Calculated results with some random noise added

formula, symmetry, system, theory, transition level above valence band (0/-2) [eV]
monoclinic hafnium oxide, "P2_1/c, #14", Sn-for-Hf substitution next to a Sn-for-Hf substitution, approximate HSE06, 4.36